Estimated by a model fitted to DFT

Within ML-estimated r2SCAN+rVV10, cubic RuSi(100)/rhombohedral ZnCO3(10-14) is found to have a work of separation of 0.66 J/m².

Within ML-estimated r2SCAN+rVV10, α-Th(100)/rhombohedral KLaO2(10-14) (remark: this method failed a lab check: work of separation) is found to have a work of separation of 0.76 J/m².